Estimated by a model fitted to DFT

Within ML-predicted r2SCAN, Y_Ti with a neighbouring V_Ti [-5] in anatase TiO2 is found to have an activation energy for migration of 2.41 eV.
Within surrogate HSE06, the O_C-C_i complex in diamond (C) is found to have a binding energy (positive if they attract) (O_C(+1) + C_i(+1) → O_C–C_i(+2)) of 3.81 eV.